Neural-network predictions for known or invented materials (not simulated directly).

formula & method & remark & result \\
\hline
As$_2$Te$_3$ (001) (C2/m) with a RbLuO$_2$ (0001) (R$\bar{3}$m) overlayer & ML-r²SCAN+rVV10 with HSE06 band edges & - & valence band lineup (RbLuO$_2$ measured from As$_2$Te$_3$) -0.10 eV \\
R-3m TlSbTe2(0001) on P-4m2 Ga2AsP(100) [zincblende (110)] & ML-r²SCAN+rVV10 with HSE06 band edges & - & valence band lineup (TlSbTe$_2$ measured from Ga$_2$AsP) 0.62 eV \\
MnTe (10$\bar{1}$0) (P6$_3$/mmc) with a ZnSnSb$_2$ (100) (I$\bar{4}$2d) overlayer & ML-r²SCAN+rVV10 with HSE06 band edges & - & valence band lineup (ZnSnSb$_2$ measured from MnTe) 0.37 eV \\
GdTaO$_4$ (001) (P2/c) with an InNbO$_4$ (010) (P2/c) overlayer, fit 3 & ML-r²SCAN+rVV10 with HSE06 band edges & 4f levels left out & valence band lineup (InNbO$_4$ measured from GdTaO$_4$) -0.14 eV \\
BaTiF$_6$ (11$\bar{2}$0) (R$\bar{3}$m) with a CaMoO$_4$ (101) (I4$_1$/a) overlayer & ML-r²SCAN+rVV10 with HSE06 band edges & - & valence band lineup (CaMoO$_4$ measured from BaTiF$_6$) 2.86 eV \\
Bi$_2$Al$_4$O$_9$ (010) (Pbam) with an In$_6$WO$_{12}$ (12$\bar{3}$$\bar{1}$) (R$\bar{3}$) overlayer & ML-r²SCAN+rVV10 with HSE06 band edges & - & valence band lineup (In$_6$WO$_{12}$ measured from Bi$_2$Al$_4$O$_9$) -0.74 eV \\
BaZnOS (110) (Cmcm) with a Si (111) (Fd$\bar{3}$m) overlayer, fit 2 & ML-r²SCAN+rVV10 with HSE06 band edges & - & valence band lineup (Si measured from BaZnOS) 1.16 eV \\
Fm-3m LiCl(100) on Fd-3m Ge(110), fit 3 & ML-r²SCAN+rVV10 with HSE06 band edges & - & valence band lineup (LiCl measured from Ge) -3.48 eV \\